# ML estimates (not simulated directly)

We ran ML-r²SCAN on tetragonal Cs2K2OBr2 (I4/mmm) and found that its linear birefringence is 0.06.
When YAl4Bi3Te12 (C2) is calculated with ML-r²SCAN and r²SCAN+rVV10, the linear birefringence is 0.30.
We ran ML-r²SCAN and r²SCAN+rVV10 on cubic K3VS4 (P-43m) and found that its linear birefringence is 0.00.
We ran ML-HSE06, of the electrons alone, at long wavelengths on Li2SrGeO4 (I-42m) and found that its linear birefringence is 0.02.
When monoclinic Sr2Mg2Al2GaSb3O13 (Cc) is calculated with ML-r²SCAN, of the electrons alone, at long wavelengths, the linear birefringence is 0.09.
We ran ML-r²SCAN+U and HSE06 on tetragonal CoAc4O7 (P-4) and found that its linear birefringence is 0.02.
When triclinic Sr2Co(SeO3)3 (P-1) is calculated with ML-HSE06, the linear birefringence is 0.07.
We ran ML-r²SCAN, of the electrons alone, at long wavelengths on hexagonal Mg4ZrS5 (P63/mmc) and found that its linear birefringence is 0.57.
We ran ML-HSE06 on triclinic Mn4Mo2O13 (P1) and found that its linear birefringence is 0.38.
We ran ML-r²SCAN on BaDyF5 (P21) and found that its linear birefringence is 0.02.
When orthorhombic VP2Se7 (Fdd2) is calculated with ML-HSE06, the linear birefringence is 0.35.
We ran ML-HSE06 on Na7Hf2Tl3Se6S6 (I4/m) and found that its linear birefringence is 0.22.
When hexagonal La3UO6Cl3 (P63/m) is calculated with ML-r²SCAN, the linear birefringence is 0.06.
When monoclinic Cu2MnSnTe2S2 (C2) is calculated with ML-HSE06, the linear birefringence is 0.17.
When monoclinic NaCrV4O12 (C2/c) is calculated with ML-r²SCAN+U and HSE06, the linear birefringence is 0.10.
We ran ML-r²SCAN on triclinic (NH4)2In2Sc2P4O16(OH)2 (P-1) and found that its linear birefringence is 0.03.
We ran ML-r²SCAN, of the electrons alone, at long wavelengths on hexagonal Na7LiSn8F24 (P63/m) and found that its linear birefringence is 0.04.
We ran ML-r²SCAN on MgGa4Cu2Te4Se3O (P-1) and found that its linear birefringence is 0.17.
When rhombohedral Ba2PI (R-3m) is calculated with ML-HSE06, the linear birefringence is 0.03.
We ran ML-HSE06 on SrLaAgTe3 (Cmcm) and found that its linear birefringence is 0.11.
We ran ML-HSEsol, of the electrons alone, at long wavelengths on orthorhombic Sr2H2O (Ibam) and found that its linear birefringence is 0.03.
We ran ML-r²SCAN+U and HSE06 on orthorhombic LiCaVAsO5 (Pnma) and found that its linear birefringence is 0.09.
We ran ML-r²SCAN, of the electrons alone, at long wavelengths on monoclinic Ba2Nb2O7 (C2/m) and found that its linear birefringence is 0.06.
We ran ML-HSE06 on monoclinic BeAl2Se2S2 (C2) and found that its linear birefringence is 0.02.
We ran ML-HSEsol, of the electrons alone, at long wavelengths on cubic Cd3ZnS4 (P-43m) and found that its linear birefringence is 0.00.
When Mg2YTaO6 (I4/m) is calculated with ML-HSE06, the linear birefringence is 0.03.
When monoclinic GeSeO3 (P21/m) is calculated with ML-r²SCAN, the linear birefringence is 0.19.
We ran ML-HSE06 on monoclinic CaMnSi2O6 (C2/c) and found that its linear birefringence is 0.03.
When AuAsS4 (P-1) is calculated with ML-r²SCAN and r²SCAN+rVV10, the linear birefringence is 0.85.
When rhombohedral MgCN2 (R-3m) is calculated with ML-r²SCAN, of the electrons alone, at long wavelengths, the linear birefringence is 0.53.
We ran ML-HSE06 on tetragonal Na2O (P42/mnm) and found that its linear birefringence is 0.02.
When tetragonal SrBiGaO5 (I4/mmm) is calculated with ML-HSE06, the linear birefringence is 0.05.